Estimates, from a fitted model

For each compound: ML-estimated stiffness coefficient C44 [GPa]; ML-estimated Debye temperature [K]
V0.85Te0.15N (space group Fm-3m) is 92 567
Fe0.4Mn0.6 is 118 436
Nb0.61Rh0.39 is 57 318
Ti0.9Sc0.1B1.97 is 241 1166
YAl0.1Ga1.9 is 58 333
Nb3.6Ge0.4 (space group Pm-3n) is 66 307
Hg3Te2Se is 16.4 141
ZrNiMo is 60 336
HfV1.88Mn0.12 (space group Fd-3m) is 34.2 257
Ca3Al2Se3O12 (space group Ia-3d) is 59 514
Mo3Sb5.36Te1.64 is 76 286
RuC is 146 587
CsLiCl2 (space group Fm-3m) is 7.0 194
KRbSbCl7 is 6.9 152
Rb2Cu2Ge2Se5 is 12.0 182
Al0.776Co6.32Ir0.024W0.88 is 157 457
Tb0.6Nd0.4Br3 is 10.4 161
Mn2.43In0.0235Fe0.4465Ca0.12Al1.98Si3O12 is 96 721
Ru0.6Pt0.4 (space group P63/mmc) is 134 406
NiV2 is 81 437
SnO0.01Te0.99 is 15.2 200
Au2Zr (space group P6/mmm) is 66 230
Nb2ZnPb3O9 (space group Pm-3m) is 60 314